Provenance: each value below was estimated by a machine-learned model emulating the named method, and none was calculated or measured. Some random noise has been added.

Within the ML-r2SCAN+rVV10 approximation, the work of adhesion (energy per area to part the interface into relaxed surfaces, leaving the impurity where the energy is lower) for the Bi(0001)/NbO(110) (niobium monoxide structure) interface with an amount of manganese equivalent to 0.83 ML (remark: this method has passed no lab check, and failed one on pairs that react) takes the value 2.38 J/m2.
The ML-DFT-r2SCAN data give the relaxed separation energy per unit area for GaPO<sub>4</sub>(01-12) (berlinite structure) covered first with 1/3 ML of oxygen and then with Pt(001) (remark: not checked against measurements) as about 0.44 J/m2.
According to ML-r2SCAN+rVV10, the relaxed separation work for Sr-ended SrHfO<sub>3</sub>(101) (orthorhombic perovskite structure) coated with RuAl(110), with 5.3 atoms/nm² of sulfur at the boundary (remark: this method failed a lab check: a work of adhesion's change between two substrates) equals about 0.69 J/m2.
When the Sn(100)/Pd<sub>2</sub>Si(10-11) (Fe2P structure) interface after the addition of sulfur impurities at 1.0e15 cm⁻² (remark: not checked against measurements) is treated with ML-DFT-r2SCAN, the interfacial work of separation (both surfaces relaxed, impurity retained by the one that binds it more strongly) is 0.87 J/m2.
Property: work of separation (relaxed, with the impurity staying on whichever surface gives the lower energy); system: TiN(001) bonded to PtSi(111) (MnP structure) with an amount of fluorine equivalent to 0.13 ML in between (remark: not checked against measurements); ML-DFT-r2SCAN value: 0.3 J/m2.
The ML-r2SCAN+rVV10 number for the relaxed work of separation (impurity left on the energetically preferred surface) of Pt(111) on ZrO<sub>2</sub>(210) (polar orthorhombic hafnia structure) with an amount of carbon equivalent to 0.12 ML between them (remark: this method failed a lab check: a work of adhesion's change between two substrates) is 1.45 J/m2.
Note that the ML-r2SCAN+rVV10 interfacial work of separation for an interface holding 12.9 atoms of fluorine per square nanometre between Pb(001) and TaN(110) (rock salt structure) (remark: this method has passed no lab check, and failed one on pairs that react) is about 0.39 J/m2.
System: Li<sub>2</sub>CO<sub>3</sub>(001) (zabuyelite structure) coated with Ir(001), with carbon at an areal density of 9.7 nm^-2 at the boundary (remark: this method failed a lab check: a work of adhesion's change between two substrates); functional: ML-r2SCAN+rVV10; relaxed separation energy per unit area: about 0.56 J/m2.
Within ML-DFT-r2SCAN, the relaxed separation work for the Pt(001)/ZrO<sub>2</sub>(001) (tetragonal zirconia structure) stack with oxygen at a dose of 1.5e14 cm^-2 between the layers (remark: not checked against measurements) comes to 0.9 J/m2.
This section concerns the Sb(0001)/C-ended W<sub>2</sub>C(110) (ζ-Fe2N structure) interface with phosphorus at an areal density of 2.5 nm^-2 (remark: this method has passed no lab check, and failed one on pairs that react), whose relaxed interfacial work of separation in ML-r2SCAN+rVV10 is about 0.9 J/m2.
ML-r2SCAN+rVV10 predicts the work of separation (relaxed, with the impurity staying on whichever surface gives the lower energy) for the RuAl(110)-on-NbB(111) (CrB structure) interface carrying an amount of oxygen equivalent to 0.40 ML (remark: this method has passed no lab check, and failed one on pairs that react) to be 2.8 J/m2.
